Predictions of a model fitted to DFT for known or invented materials.

crystal; symmetry; method; result
Ge1 S5 Y2; P21/c; ML-r²SCAN; electronic permittivity by r2SCAN 6.81
Fe (110)–HfGeO4 (112) interface; -; ML-r2SCAN+rVV10 with HSE06 band edges; electron barrier 2.54 eV